Approximate values: calculated results with some random noise added.

According to approximate r2SCAN with HSE06 band edges, the Schottky barrier Φ<sub>p</sub> for the interface between In and 3C-SiC(100) (remark: this method failed its lab check) equals 2.23 eV.
We consider the interface between Ni<sub>3</sub>Al and GaN(0001) (remark: this method failed its lab check), for which the approximate r2SCAN with HSE06 band edges Schottky barrier Φ<sub>p</sub> is 1.17 eV.
Approximate r2SCAN with HSE06 band edges | the crystalline Mo<sub>3</sub>Ru/Al<sub>2</sub>O<sub>3</sub> interface, with 7 interfacial O atoms per nm² (remark: a learned potential made the glass; doubtful) | Schottky barrier Φ<sub>p</sub> | about 2.90 eV
The approximate r2SCAN with HSE06 band edges result for the Schottky barrier Φ<sub>p</sub> of Lu5Si3 on Si(001), with segregated Mg (remark: this method failed its lab check) is 1.0 eV.
Checked the approximate r2SCAN with HSE06 band edges Schottky barrier Φ<sub>p</sub> for the interface between Ca and AlN(10-10) (remark: this method failed its lab check) and got 2.36 eV.
For the Schottky barrier Φ<sub>p</sub> of the orthorhombic HfSi(110)/tetragonal Cu<sub>2</sub>HgGeS<sub>4</sub>(110) interface (remark: this method failed a lab check: a barrier's change between two metals on one substrate), approximate r2SCAN+rVV10 with HSE06 band edges yields about 0.65 eV.
With the approximate r2SCAN+rVV10 with HSE06 band edges functional, the Schottky barrier Φ<sub>p</sub> for 1L ZrS<sub>2</sub> on a Sc(0001) electrode (remark: the sheet didn't stay whole; this method failed a lab check: a barrier's change between two contacts, against spectra) works out to 1.7 eV.
The predicted Schottky barrier Φ<sub>p</sub> for the interface between NbB<sub>2</sub> and InAlP<sub>2</sub>(001) (remark: this method failed a lab check: a barrier's change between two contacts on one III–V crystal; this method failed a lab check: a barrier's change between two nitrides or other such compounds on Si or Ge), using approximate r2SCAN with HSE06 band edges, is 1.2 eV.
The value we adopt for the approximate r2SCAN with HSE06 band edges Schottky barrier Φ<sub>p</sub> of the interface between GdB<sub>2</sub> and GaN(10-10) (remark: this method failed its lab check; 4f levels left out) is 2.26 eV.
Using approximate r2SCAN with HSE06 band edges, we find that the Schottky barrier Φ<sub>p</sub> for the interface between Ta and CdZnTe<sub>2</sub>(001) (remark: this method failed a lab check: a barrier's change between two contacts on one III–V crystal; this method failed a lab check: a barrier's change between two nitrides or other such compounds on Si or Ge) is 0.5 eV.
The short answer is that the approximate r2SCAN+rVV10 with HSE06 band edges Schottky barrier Φ<sub>p</sub> for the orthorhombic ScGe(010)/β-BeO<sub>2</sub>H<sub>2</sub>(011) interface (remark: this method failed a lab check: a barrier's change between two metals on one substrate) is about 6.01 eV.
